Surrogate-model predictions for materials that may not exist (not first-principles results)

With ML-r²SCAN, we obtain for Fr2GeB4O9 [C2] a formation energy from the elements of -2.40 eV per atom. With ML-r2SCAN+rVV10, we obtain for amorphous In0.62Si0.22Ge0.1Hf0.06O1.69 (remark: a learned potential made the glass) a Young's modulus of 96 GPa. With ML-r2SCAN+rVV10 with HSE06 band edges, we obtain for a Na(110) contact on Cu3TaSe4(110) (remark: this method failed a lab check) an electron barrier height of 0.48 eV. With ML-HSE, we obtain for Ti6Zn3Co2Te18 [C2/m] an estimated E_gap of 0.00 eV. With ML-r²SCAN, we obtain for KBaTa3CdO10 [P-1] an αV/3 at room temperature of 9.1 ppm/K. Calculations on W3Sb2O12 [P-3m1] with ML-HSE yield an ε∞ of 3.59. Calculations on EuTa2S6 [P4/mmm] with ML-rev-vdW-DF2 yield a formation energy from the elements of -1.20 eV per atom. With an ML model of a dielectric-dependent hybrid+SOC, we obtain for the β-Al1.5In0.25Ga0.25O3/β-AlGa0.75In0.25O3 heterojunction on β-Al0.75Ga1.25O3(010) (remark: this method failed a lab check) a VBO (β-Al1.5In0.25Ga0.25O3 − β-AlIn0.25Ga0.75O3) of -0.12 eV.